Predictions of a model fitted to DFT for possibly hypothetical materials (not calculations)

Task: estimate the ML-DFT-r2SCAN result for the (110) face of monoclinic Fe2 O4 Sr1 (P21/c).
Answer: γ_surf 1.03 J m⁻²

Task: estimate the ML-DFT-r2SCAN result for the (310) face of orthorhombic O5 Sc1 Y1 Zr1 (Cmc21).
Answer: γ_surf 1.16 J m⁻²

Task: estimate the ML-DFT-r2SCAN result for the (10-10) face of hexagonal F4 K1 La1 (P-6).
Answer: γ_surf 0.52 J m⁻²

Q: What does ML-DFT-r2SCAN give for the (31-1) surface of HfZrSe4 (C2/m)?
A: The γ_surf is 0.33 J m⁻².

Q: What does ML-DFT-r2SCAN give for the (100) face of monoclinic Ge4 Pt2 Th3 (C2/m)?
A: The γ_surf is 1.33 J m⁻².

Task: estimate the ML-DFT-PBEsol result for the (130) surface of Sn3Te (Cmc21).
Answer: γ_surf 0.39 J m⁻²

Q: What does ML-DFT-r2SCAN give for the (20-21) face of trigonal As1 Ba2 Cl1 (P32)?
A: The γ_surf is 0.45 J m⁻².

Task: estimate the ML-r2SCAN+rVV10 result for the (01-15) face of rhombohedral Al5 Fe6 Ge10 Hf9 Sr5 (R-3m).
Answer: γ_surf 1.54 J m⁻²